Learned estimates of DFT results for real and hypothetical materials (not calculations).

Sc6Ti6SeO23 in C2/c, monoclinic by ML-r2SCANh => ε(0) 32.3
Ge2CaO3 in P-3m1, trigonal by ML-r2SCAN0 => ε(0) 11.3
MnAsO3 in Pnma by ML-DFT-r2SCAN => ε(0) 17.9
MnAs2O6 in Pmmn, orthorhombic by ML-DFT-r2SCAN => ε(0) 9.4
SrC2O5 in Cm, monoclinic by ML-DFT-HSE06 => ε(0) 6.16
Na2Mn2Se3 in C2/c, monoclinic by ML-r2SCAN and HSE06 => ε(0) 9.2
Mn2GaGeO6 in P1, triclinic by ML-r2SCAN+U and HSE06 => ε(0) 14.3
Cd6GaP5 in P21/c, monoclinic by ML-DFT-r2SCAN => ε(0) 30.5
NaMnP in P4/nmm, tetragonal by ML-r2SCAN+rVV10 and HSE06 => ε(0) 11.6
NH4RbF2 in Pnma by ML-DFT-r2SCAN => ε(0) 6.38
In2AlPS3 in Cm, monoclinic by ML-r2SCAN and r2SCAN+rVV10 => ε(0) 10.0
K3InO3 in P-1, triclinic by ML-DFT-r2SCAN => ε(0) 8.2
CsVF4·2H2O in C2/c by ML-r2SCAN+U and HSE06 => ε(0) 6.09
C6H12Cl2MgSe2 in Cmc21, orthorhombic by ML-r2SCAN and r2SCAN+rVV10 => ε(0) 3.95
LuCrO4 in P-1, triclinic by ML-r2SCAN+rVV10 => ε(0) 14.0
CdMg2O3 in Cc by ML-DFT-r2SCAN => ε(0) 7.1